Rough figures, taken from calculations and perturbed at random

Formula; Space group; System; Theory; Remark; Result
GaN; P63mc; Si(i), q = +2, wurtzite; approximate HSE06; In r2SCAN a form with the displaced host atom further from the guest, or the host further rearranged, lies up to 0.3 eV below the lowest compact form; energy barrier for diffusion (excluding formation) (within the (0 0 1) plane) 0.97 eV
Cu2O; Pn-3m; iron migration by the interstitial mechanism, cuprite, charge +1, unpaired electrons: 3; approximate r2SCAN; "The search reached its limit of time before it had tried every likely hop, so a lower path is likelier than usual; The lowest form's or the saddle's largest moves, in the smaller cell and then in HSE06, add up to over 0.8 Å, so HSE06's value is less sure"; activation energy for migration (in all three dimensions) 0.7 eV
SnO2; -; mobile interstitial Cr with charge +3, rutile, unpaired electrons: 3; approximate HSE06; By the program's test, r2SCAN's top is a crossing of two electronic states, and not a smooth saddle; migration energy (along [0 0 1]) 2.17 eV
WSe2; P63/mmc; As(i) [+1], bulk 2H, unpaired electrons: 2; approximate HSE06; r2SCAN's barrier changed by -0.17 eV from the smaller supercell to the larger, so it may not be converged in the cell's size; migration barrier (within the (0 0 1) plane) 0.26 eV
SrTiO3; I4/mcm; +2 state of S on interstitial sites, tetragonal; approximate r2SCAN; -; migration barrier (in all three dimensions) 1.07 eV
GaSb; -; +1 state of Cr on interstitial sites, zinc-blende, unpaired electrons: 5; approximate r2SCAN; -; hopping barrier for long-range diffusion (in all three dimensions) 0.67 eV
ZnO; P63mc; Cr migration by the interstitial mechanism, wurtzite, charge +3, unpaired electrons: 3; approximate r2SCAN; -; activation energy for migration (within the (0 0 1) plane) 1.12 eV
TiO2; -; -5 state of Al_Ti–V_Ti pair, rutile; approximate r2SCAN; The guest and the vacancy have formal charges of one sign, so they may repel, and be kept together only by the definition; migration energy (in all three dimensions) 1.93 eV
Si2N2O; Cmc21; B in interstitial configuration [+3], orthorhombic; approximate r2SCAN; -; kinetic barrier to long-range diffusion (along [0 0 1]) 1.16 eV
TiC; Fm-3m; substitutional Ru on the Ti sublattice diffusing with a Ti vacancy, rock-salt; approximate r2SCAN; "The search reached its limit of time before it had tried every likely hop, so a lower path is likelier than usual; The C atoms round a vacancy of Ti can bond to each other in many ways, of which a search meets only some"; kinetic barrier to long-range diffusion (in all three dimensions) 5.35 eV
zinc-blende GaAs; -; Be_Ga–V_Ga complex, q = -4; approximate HSE06; The guest and the vacancy have formal charges of one sign, so they may repel, and be kept together only by the definition; migration barrier (in all three dimensions) 2.22 eV
Si; Fd-3m; migration of interstitial Ta, diamond-cubic, charge +1, unpaired electrons: 2; approximate HSE06; -; activation energy for migration (in all three dimensions) 2.17 eV